Surrogate-model predictions

Compound; Symmetry; System; Method; Remark; Result
Ge; Fd-3m; Cr migration by the vacancy mechanism, diamond-cubic, on Ge's site, paired with a vacancy of Ge, charge 0; ML-DFT (r2SCAN); -; migration barrier 1.18 eV
c-indium oxide; -; Cl_O-F_O; surrogate hybrid DFT (HSE06); -; complex binding energy for (Cl_O-F_O)^2+ from Cl_O^+ + F_O^+ (positive if bound) -0.27 eV
zinc-blende gallium antimonide; F-43m, cubic; C_Ga-V_Ga; ML-predicted hybrid DFT (HSE06); -; complex binding energy for (C_Ga-V_Ga)^- from C_Ga^+ + V_Ga^2- (positive if bound) 0.67 eV
tetragonal strontium titanate; -; Hf_Sr-Be_i; ML-predicted hybrid DFT (HSE06); -; complex binding energy for (Hf_Sr-Be_i)^4+ from Hf_Sr^2+ + Be_i^2+ (positive if bound) 0.18 eV
monoclinic zirconia; -; Cl_O-Na_i; surrogate hybrid DFT (HSE06); -; complex binding energy for (Cl_O-Na_i)^2+ from Cl_O^+ + Na_i^+ (positive if bound) 0.01 eV
4H-SiC; P63mc; Ga on Si's site next to interstitial Be; ML-hybrid DFT (HSE06); shallow levels aren't counted; transition level (+/-) above Ev 2.68 eV
ordered Hf0.5Zr0.5O2; Pc, monoclinic; Ge_Zr-V_Hf, ordered alloy structure; ML-hybrid DFT (HSE06); shallow levels aren't counted; transition level (4-/6-) above Ev 4.86 eV
α-quartz SiO2; P3221; B on Si's site next to a vacancy of Si; ML-hybrid DFT (HSE06); -; complex binding energy for (B_Si-V_Si)^2- from B_Si^- + V_Si^- (positive if bound) 0.37 eV
zinc-blende gallium arsenide; -; P_Ga-Si_As; ML-hybrid DFT (HSE06); -; complex binding energy for (P_Ga-Si_As)^- from P_Ga^0 + Si_As^- (positive if bound) 0.44 eV
hexagonal La2O3; P-3m1; N on O's site next to P on La's site; ML-hybrid DFT (HSE06); -; complex binding energy for (N_O-P_La)^6+ from N_O^4+ + P_La^2+ (positive if bound) 0.56 eV
beta-gallium oxide; C2/m, monoclinic; Ca_Ga-Cr_i; estimated hybrid DFT (HSE06); -; complex binding energy for (Ca_Ga-Cr_i)^+ from Ca_Ga^- + Cr_i^2+ (positive if bound) 1.09 eV
diamond (carbon); -; O_C-Be_i; ML-estimated hybrid DFT (HSE06); shallow levels aren't counted; donor level (+/0) above Ev 2.1 eV
alpha-Al2O3; R-3c; Fe on Al's site next to interstitial Be; surrogate hybrid DFT (HSE06); shallow levels aren't counted; acceptor level (0/-) above Ev 6.44 eV
h-BN; P63/mmc; Si on N's site next to Sn on B's site; estimated hybrid DFT (HSE06); -; complex binding energy for (Si_N-Sn_B)^+ from Si_N^0 + Sn_B^+ (positive if bound) 1.74 eV
zinc-blende cadmium telluride; -; Ag_Cd-S_Te; surrogate hybrid DFT (HSE06); shallow levels aren't counted; acceptor level (0/-) above Ev 0.15 eV
m-hafnium oxide; -; Ti_Hf-H_i; estimated hybrid DFT (HSE06); -; complex binding energy for (Ti_Hf-H_i)^2- from Ti_Hf^- + H_i^- (positive if bound) -0.1 eV
rutile germanium dioxide; P42/mnm, tetragonal; F_O-Li_i; ML-hybrid DFT (HSE06); shallow levels aren't counted; transition level (2+/0) above Ev 3.65 eV
C-type scandium oxide; -; P_Sc-Sb_Sc; ML-hybrid DFT (HSE06); -; complex binding energy for (P_Sc-Sb_Sc)^2- from P_Sc^2- + Sb_Sc^0 (positive if bound) 1.06 eV
wurtzite ZnO; P63mc; Sr on Zn's site next to interstitial Cr; estimated hybrid DFT (HSE06); -; complex binding energy for n-type limit, EF = Ec (positive if bound) 0.07 eV
Nb; Im-3m; Na migration by the vacancy mechanism, bcc, on Nb's site, paired with a vacancy of Nb; ML-predicted DFT (r2SCAN); -; migration barrier 1.07 eV
romarchite (tin monoxide); -; P_Sn-C_i; ML-predicted hybrid DFT (HSE06); -; complex binding energy for neutral pair from neutral constituents (positive if bound) 1.96 eV
w-aluminum nitride; -; As_Al-Nb_Al; estimated hybrid DFT (HSE06); shallow levels aren't counted; double acceptor level (-/2-) above Ev 4.88 eV
ZrSiO4; I41/amd; Zn migration by the interstitial mechanism, zircon-type, charge 0; ML-DFT (r2SCAN); -; migration barrier 0.36 eV
zinc-blende gallium phosphide; F-43m, cubic; Te_P-Cu_i; ML-hybrid DFT (HSE06); -; complex binding energy for (Te_P-Cu_i)^0 from Te_P^+ + Cu_i^- (positive if bound) 0.65 eV
anatase (titanium dioxide); -; N_O-Co_i; estimated hybrid DFT (HSE06); shallow levels aren't counted; transition level (7+/+) above Ev 1.89 eV
CuAu-I ordered InGaAs2; P-4m2; Sc on In's site next to a vacancy of Ga, an ordered alloy; surrogate hybrid DFT (HSE06); -; complex binding energy for p-type limit, EF = Ev (positive if bound) 0.08 eV
diamond cubic Si; Fd-3m; N on Si's site next to interstitial Mn; surrogate hybrid DFT (HSE06); -; complex binding energy for (N_Si-Mn_i)^+ from N_Si^0 + Mn_i^+ (positive if bound) 1.86 eV
rock-salt magnesium oxide; -; diffusion of interstitial B, +1 charge state; ML-hybrid DFT (HSE06); -; migration barrier 1.88 eV
zinc-blende AlAs; F-43m; C on As's site next to Sr on Al's site; surrogate hybrid DFT (HSE06); -; complex binding energy for (C_As-Sr_Al)^2- from C_As^- + Sr_Al^- (positive if bound) -0.04 eV
HfSiO4; I41/amd; As on Si's site next to Nb on Hf's site; ML-estimated hybrid DFT (HSE06); shallow levels aren't counted; transition level (2-/4-) above Ev 6.72 eV
beta-silicon nitride; P63/m, hexagonal; Ba_Si-Te_N; ML-predicted hybrid DFT (HSE06); -; complex binding energy for neutral pair from neutral constituents (positive if bound) 5.41 eV
rutile SnO2; P42/mnm; Ga on Sn's site next to Sc on Sn's site; ML-predicted hybrid DFT (HSE06); shallow levels aren't counted; donor level (+/0) above Ev 0.4 eV